{"formula": "Sr3GaSb3", "sg": "Cmce", "case": "(201) surface, from the bulk band edges", "xc": "ML-HSE", "ionization potential [eV]": 3.68}